Estimated by a model fitted to DFT

According to estimated HSE06, the Ti_Hf substitutional defect immediately neighbouring Ta substituting for Hf in monoclinic HfO2 has a binding energy (positive if they attract) (Ta_Hf(-1) + Ti_Hf(-2) → Ta_Hf–Ti_Hf(-3)) of -0.31 eV.